Estimates, from a fitted model

# ML-estimated bulk modulus B [GPa]; ML-estimated shear modulus [GPa]; ML-estimated enthalpy of formation from the elements [eV/atom]
Ni₀.₄Mg₀.₆F₂ 103 54 -3.21
Se₀.₉₇Te₀.₀₃O₃ 17.9 12.9 -0.57
Ba₂LaO₆Ta 130 47.2 -3.41
NbBe₂ 177 122 -0.28
YGe₅ 76 44.8 -0.30
Sr₂As 39.0 24.1 -1.04
LaY₃GeSe₃ 72 40.8 -1.84
La₀.₉Eu₀.₁B₃O₆ 124 57 -3.07
MnAlPd₂ 141 42.0 -0.67
TaMnIr 251 108 -0.42
Na₂B₂H₄C₂SO₆ 26.5 14.6 -1.47
holmium thiophosphate 45.9 21.1 -1.21
Mn2NiSi 166 90 -0.37
YTlO₂ (R3̄m) 90 40.0 -2.64
Rb₂Ni(CO₃)₂ 41.8 20.3 -1.75
Ta3NiTe6 47.8 23.3 -0.46